| Compound | Functional | Remark | ⟨CN⟩ |
|---|---|---|---|
| amorphous indium-germanium-tellurium (15 at.% In, 5 at.% Ge and 80 at.% Te) | ML-r2SCAN+rVV10 | a learned potential made the glass | 3 |
| amorphous C44S41Ta15 | ML-r2SCAN+rVV10 | a learned potential made the glass | 4 |
| amorphous silver-antimony-tellurium-sulfur (12 at.% Ag, 25 at.% Sb, 57 at.% Te and 6 at.% S) | ML-r2SCAN+rVV10 | a learned potential made the glass | 3 |
| amorphous tungsten-molybdenum (56 at.% W and 44 at.% Mo) | ML-r²SCAN | a learned potential made the glass | 13 |